# Values estimated by a neural network (not first-principles results)

Calculations on the (30-31) surface of Li2Cd [P6/mmm] with ML-DFT (r2SCAN) yield a work function φ of 3.15 eV.